Approximate values from a learned model.

With ML-DFT-r2SCAN, we obtain for amorphous SiAlSrOxNy (Si:Al:Sr = 63:34:3, O:N = 77:23) (remark: a learned potential made the glass) a predicted gap with tail states of 3.75 eV. Calculations on a hexagonal TaSi2(0001)/tetragonal WO3(001) Schottky contact with ML-r²SCAN+rVV10 with HSE06 band edges (remark: this method failed a lab check) yield an electron barrier of -0.73 eV. Calculations on amorphous Al0.68Si0.27B0.05O1.635 with ML-r²SCAN+rVV10 (remark: a learned potential made the glass) yield a formation energy of -3.09 eV/atom. With ML-r²SCAN+rVV10, we obtain for Sc2InSe (R-3m, #166) a shear modulus of 39.1 GPa. Calculations on NiBi4S8 (F-43m, #216) with ML-DFT-r2SCAN yield a plasma frequency of 1.29 eV. With ML-r²SCAN+rVV10, we obtain for two-layer VPSe3 (remark: this method failed a lab check) a work of separation of 0.281 J/m². Calculations on a (111)-oriented surface of RbPbCl3 (rubidium lead trichloride) (Pnma, #62) with ML-r²SCAN+rVV10 yield a surface energy of 0.27 J/m². With ML-DFT-HSE06, we obtain for the point defect O_{i} in AlPO4 (aluminum orthophosphate) (Pm, #6) (remark: further charges may be stable) a transition level above valence band (+1/0) of 1.15 eV.